Machine-learning estimates, not calculations

{"compound": "Ir(111) on V-ended SrVO3(001) (cubic perovskite structure)", "method": "ML-predicted r²SCAN+rVV10", "remark": "this method has passed no lab check, and failed one on pairs that react", "ideal work of separation [J/m²]": 1.76}
{"compound": "CoPt(101)/GaP(111)A stack", "method": "ML-predicted r²SCAN+rVV10", "remark": "this method failed a lab check: work of separation", "ideal work of separation [J/m²]": 2.13}
{"compound": "ScPtSb(110)/AuI(001) stack", "method": "ML-predicted r²SCAN+rVV10", "ideal work of separation [J/m²]": 0.59}
{"compound": "ThNi2(10-10)/hexagonal NbN(10-10) stack", "method": "ML-predicted r²SCAN+rVV10", "ideal work of separation [J/m²]": 3.24}
{"compound": "Tm(0001)/Ge4As2Te7(0001) stack", "method": "ML-predicted r²SCAN+rVV10", "remark": "this method failed a lab check: work of separation", "ideal work of separation [J/m²]": 2.15}
{"compound": "Ag3Sn(001)/TiB(101) stack", "method": "ML-predicted r²SCAN+rVV10", "ideal work of separation [J/m²]": 3.09}
{"compound": "TmAu(100)/SiC(110) (F-43m) stack", "method": "ML-predicted r²SCAN+rVV10", "remark": "this method failed a lab check: work of separation", "ideal work of separation [J/m²]": 3.47}
{"compound": "Co2FeAl(111)/LaOS(110) stack", "method": "ML-predicted r²SCAN+rVV10", "remark": "this method failed a lab check: work of separation", "ideal work of separation [J/m²]": 2.11}
{"compound": "RuAl(110)/CrSb(0001) stack", "method": "ML-predicted r²SCAN+rVV10", "ideal work of separation [J/m²]": 2.91}
{"compound": "Al4C3(0001)/CuScS2(11-20) stack", "method": "ML-predicted r²SCAN+rVV10", "ideal work of separation [J/m²]": 0.99}
{"compound": "TaAs2(10-1)/InTe(100) stack", "method": "ML-predicted r²SCAN+rVV10", "ideal work of separation [J/m²]": 0.71}
{"compound": "Ca(111)/KBr(110) (rock salt structure)", "method": "ML-predicted r²SCAN+rVV10", "remark": "this method failed a lab check: a work of adhesion's change between two substrates", "ideal work of separation [J/m²]": 0.37}
{"compound": "Fe2B(101)/Mo3Si(110) stack", "method": "ML-predicted r²SCAN+rVV10", "ideal work of separation [J/m²]": 4.88}
{"compound": "W2C(010)/PrMg(100) stack", "method": "ML-predicted r²SCAN+rVV10", "ideal work of separation [J/m²]": 3.51}
{"compound": "AuSn4(001)/Zr(10-11) stack", "method": "ML-predicted r²SCAN+rVV10", "ideal work of separation [J/m²]": 2.89}
{"compound": "Pnma Ni2Si(101) on Fd-3m Si(110)", "method": "ML-predicted r²SCAN+rVV10", "remark": "this method failed a lab check: work of separation", "ideal work of separation [J/m²]": 3.22}
{"compound": "R-3m Bi2GeTe4(0001) on P63/mmc MoSe2(0001)", "method": "ML-predicted r²SCAN+rVV10", "ideal work of separation [J/m²]": 0.25}
{"compound": "Rh(110)/Co2B(211) stack", "method": "ML-predicted r²SCAN+rVV10", "ideal work of separation [J/m²]": 4.78}
{"compound": "tetragonal BaTiO3(100)/PtGeSe(100) stack", "method": "ML-predicted r²SCAN+rVV10", "ideal work of separation [J/m²]": 1.01}
{"compound": "Ga(111)/Hf(0001) stack", "method": "ML-predicted r²SCAN+rVV10", "ideal work of separation [J/m²]": 3.29}
{"compound": "NdHg(110)/AlN(11-20) stack", "method": "ML-predicted r²SCAN+rVV10", "remark": "this method failed a lab check: work of separation", "ideal work of separation [J/m²]": 1.59}
{"compound": "Fe2B(001)/NdN(100) stack", "method": "ML-predicted r²SCAN+rVV10", "remark": "this method failed a lab check: work of separation", "ideal work of separation [J/m²]": 3.41}
{"compound": "P-62m CaAgP(10-10) on P63mc InN(0001)A", "method": "ML-predicted r²SCAN+rVV10", "ideal work of separation [J/m²]": 1.97}
{"compound": "P-6m2 MoC(11-20) on Pm-3m RuAl(110)", "method": "ML-predicted r²SCAN+rVV10", "ideal work of separation [J/m²]": 4.23}
{"compound": "HfTe2(0001)/PdSi(101) stack", "method": "ML-predicted r²SCAN+rVV10", "ideal work of separation [J/m²]": 0.77}
{"compound": "R-3m LiPb(11-20) on Cmc21 Zn2PN3(100)", "method": "ML-predicted r²SCAN+rVV10", "remark": "this method failed a lab check: work of separation", "ideal work of separation [J/m²]": 0.96}
{"compound": "InTe(111)/ScGe2(021) stack", "method": "ML-predicted r²SCAN+rVV10", "ideal work of separation [J/m²]": 1.16}
{"compound": "Cu3NbS4(100)/NaYS2(10-14) stack", "method": "ML-predicted r²SCAN+rVV10", "ideal work of separation [J/m²]": 0.92}
{"compound": "Mo3Si(110)/PbTi3O7(100) stack", "method": "ML-predicted r²SCAN+rVV10", "remark": "this method failed a lab check: work of separation", "ideal work of separation [J/m²]": 1.88}
{"compound": "K(111)/NbB(111) stack", "method": "ML-predicted r²SCAN+rVV10", "ideal work of separation [J/m²]": 1.05}
{"compound": "YOF(0001)/ZnF2(110) stack", "method": "ML-predicted r²SCAN+rVV10", "ideal work of separation [J/m²]": 0.54}
{"compound": "TmMg(110)/Tl(0001) stack", "method": "ML-predicted r²SCAN+rVV10", "ideal work of separation [J/m²]": 1.72}